- Ba4K2Mn2O2(AsO3)(AsO4)3 (P1): ML-r2SCAN+U enthalpy of formation -2.30 eV per atom
- tetragonal CdCl2 (P42/mnm): ML-r2SCAN+rVV10, averaged at 300 K mean hole effective mass m_h* 1.49 m0
- amorphous Ta0.6Si0.4O2.3 on silicon: ML-r2SCAN with hybrid band edges (remark: a learned potential made the glass; this method failed a lab check) electron barrier height 0.91 eV
- CaMn7Si3 (I4/mmm): ML-r2SCAN incompressibility 75 GPa
- PaZrTc2 (Fm-3m): ML-r2SCAN enthalpy of formation -0.32 eV per atom
- Cu in Rh at 850 K: ML-r2SCAN Gibbs free energy of grain boundary segregation -0.24 eV
- Mn2Ni5In (Pbam): ML-r2SCAN modulus of elasticity in shear 76 GPa
- orthorhombic BeGeO3 (Pbca): ML-r2SCAN (remark: without LO-TO splitting) highest-frequency Γ mode without LO–TO splitting 1045 cm^-1